However they are worded, all statements below give machine-learned estimates of the named method's results, not calculations or measurements. Some random noise has been added.

Checked the ML-predicted hybrid DFT (HSE06) total association energy (energy released when the vacancy and all dopants come together, all species neutral) for a vacant site bordered by three In and one Se in substitutional positions in diamond cubic Si and got 7.4 eV.
ML-predicted hybrid DFT (HSE06) puts the binding energy of the complex (positive = bound) for neutral pair from neutral constituents for the (Cr_{i}–Sn_{Ge}) defect complex in Ge at 0.3 eV.
With the ML-predicted hybrid DFT (HSE06) functional, the binding energy (drop in energy from two distant neutral defects to one neutral pair) for one scandium atom in place of a host W atom and a single nickel adatom in adjacent positions in the 1L tungsten disulfide lattice works out to about 2.17 eV.
With ML-predicted hybrid DFT (HSE06), the binding energy of the complex (neutral defects, energy released on pairing) for Hf_Ti–Zr_i in antiferrodistortive strontium titanium trioxide is 0.26 eV.
If ML-predicted r2SCAN+rVV10 is used for cobalt(0001) on titanium carbide (110) (rock salt structure) with sulfur impurities at 1.2e15 cm⁻² where the two meet (remark: this method has passed no lab check, and failed one on pairs that react), the resulting relaxed work of separation is about 1.9 J/m².
